Rough figures, taken from calculations and perturbed at random.

For a system consisting of a complex of substitutional La on the Zr site and substitutional N on the O site in baddeleyite (ZrO₂), the approximate DFT-r2SCAN lowest energy found at a separation of 4.27 Å relative to the nearest-neighbor pair (charge state -2) is about -0.4 eV.
Estimated segregation energy from bulk In₀.₅Ga₀.₅P for Ga- or In-site Sc at the In₀.₅Ga₀.₅P-on-GaAs(001) interface (sheet concentration of 1.56×10¹⁴ atoms/cm²) (approximate DFT-r2SCAN): about 0.11 eV.
With exchange and correlation described by approximate HSE06+SOC, the valence-band edge of the first layer above that of the second layer for indium phosphide/In₀.₈₇₅Ga₀.₁₂₅As₀.₃₇₅P₀.₆₂₅ on a (110) InP substrate is -0.17 eV.
If you need the separation work for P63/mmc BN(0001) on R-3m RbErO2(0001), approximate r²SCAN+rVV10 gives 0.03 J/m^2.
If approximate DFT-r2SCAN is used for largely disordered BaTa deposited on a-Al₂O₃, with 2 interfacial O atoms per nm² (remark: a learned potential made the glass), the resulting work of separation W_sep without relaxation is about 2.23 J/m^2.
Approximate DFT-HSE06 | P in place of As at the interface of In0.25Ga0.75As on GaAs(001) (1.56×10¹⁴ per cm²) | segregation energy from bulk In₀.₂₅Ga₀.₇₅As | -0.1 eV
